Approximate values from a learned model for real and hypothetical materials.

Ca₃S₅Ti [I4/mcm] was studied in ML-r2SCAN+rVV10, where its predicted smallest direct band-gap energy Eg,dir equals 1.4 eV.

As₆Ca₂Sr₃Te₈ [Fd3̄m] was studied in ML-HSE06, where its predicted smallest direct band-gap energy Eg,dir equals 0.9 eV.

Within ML-r2SCAN, Cu₂Na₂O₆Po [C2/m] is found to have a predicted smallest direct band-gap energy Eg,dir of 1.0 eV.

O₂₁PbTa₃Y₈ [P1] was studied in ML-HSE06, where its predicted smallest direct band-gap energy Eg,dir equals 2.2 eV.

Au₂HgO₄ [I4₁/a] was studied in ML-r2SCANh, where its predicted smallest direct band-gap energy Eg,dir equals 2.2 eV.

Within ML-HSE06, As₂O₅S₅Se₂W [Ama2] is found to have a predicted smallest direct band-gap energy Eg,dir of 2.0 eV.

O₄Rh₂Sr [Fd3̄m] was studied in ML-r2SCAN, where its predicted smallest direct band-gap energy Eg,dir equals 1.6 eV.

F₆MnPd [R3̄] was studied in ML-HSE06, where its predicted smallest direct band-gap energy Eg,dir equals 1.9 eV.

Within ML-r2SCAN+rVV10, Ba₄GeP₄ [P4₂/nmc] is found to have a predicted smallest direct band-gap energy Eg,dir of 0.5 eV.

Within ML-r2SCAN+rVV10, Cl₈TaTe₃ [P1̄] is found to have a predicted smallest direct band-gap energy Eg,dir of 0.8 eV.

GeS₂ (germanium disulphide) [Fdd2] was studied in ML-GW (G0W0 from r2SCAN), where its predicted smallest direct band-gap energy Eg,dir equals 4.2 eV.

Within ML-HSE06, Bi₂Mg₃O₆ [R3̄c] is found to have a predicted smallest direct band-gap energy Eg,dir of 3.6 eV.

Within ML-r2SCAN+rVV10, CsTh2As3 [P63/mmc] is found to have a predicted smallest direct band-gap energy Eg,dir of 1.2 eV.

C₂₂H₁₄Sb₄O₄ [P1̄] was studied in ML-HSE06, where its predicted smallest direct band-gap energy Eg,dir equals 2.5 eV.

Co₂S₉Sr₃W [C2/m] was studied in ML-HSE06, where its predicted smallest direct band-gap energy Eg,dir equals 1.0 eV.

Cu₂HO₉P₃ [P1] was studied in ML-HSE06, where its predicted smallest direct band-gap energy Eg,dir equals 3.9 eV.

Within ML-HSE06, CGe₃LiN₃ [Cmc2₁] is found to have a predicted smallest direct band-gap energy Eg,dir of 3.8 eV.

As₂Mo₂O₁₁ [Cc] was studied in ML-r2SCAN+U, where its predicted smallest direct band-gap energy Eg,dir equals 2.9 eV.

Within ML-r2SCAN+rVV10, Cs2SeF6 [I4/mmm] is found to have a predicted smallest direct band-gap energy Eg,dir of 4.4 eV.

Within ML-r2SCAN, Cs₂TeO₄ (caesium tellurate) [Pnma] is found to have a predicted smallest direct band-gap energy Eg,dir of 3.8 eV.

Cr₂La₃O₂₄Sc₉ [P2₁/c] was studied in ML-HSE06, where its predicted smallest direct band-gap energy Eg,dir equals 2.6 eV.

Within ML-r2SCAN+rVV10, BeCl₂₀Li₁₈ [P3m1] is found to have a predicted smallest direct band-gap energy Eg,dir of 6.3 eV.

LiVF6 [C2] was studied in ML-r2SCAN, where its predicted smallest direct band-gap energy Eg,dir equals 3.5 eV.

Within ML-r2SCAN+rVV10, BaBr₄Sr [R3̄m] is found to have a predicted smallest direct band-gap energy Eg,dir of 5.1 eV.

Within ML-HSE06, C₄H₁₄CdCl₄Ni₂ [P2₁/c] is found to have a predicted smallest direct band-gap energy Eg,dir of 4.4 eV.

Within ML-HSE06, Ba₅STe₄ [Immm] is found to have a predicted smallest direct band-gap energy Eg,dir of 2.4 eV.

Au₃₂Co₄Ge₂S₂₃Te [I222] was studied in ML-HSE06+D3, where its predicted smallest direct band-gap energy Eg,dir equals 1.5 eV.

Within ML-r2SCAN, MgN₂SrZn [P3] is found to have a predicted smallest direct band-gap energy Eg,dir of 1.6 eV.

Within ML-r2SCAN+rVV10, Ba₃Li₂PSb₂ [P6₃/mcm] is found to have a predicted smallest direct band-gap energy Eg,dir of 0.5 eV.

Within ML-r2SCAN+rVV10, Na₂SiTe₄Zn [P3̄1m] is found to have a predicted smallest direct band-gap energy Eg,dir of 1.0 eV.

Within ML-r2SCAN+U, CeO₆ReZn₂ [C2/m] is found to have a predicted smallest direct band-gap energy Eg,dir of 0.5 eV.

AlCuF₆Na [P4₂nm] was studied in ML-HSE06, where its predicted smallest direct band-gap energy Eg,dir equals 4.6 eV.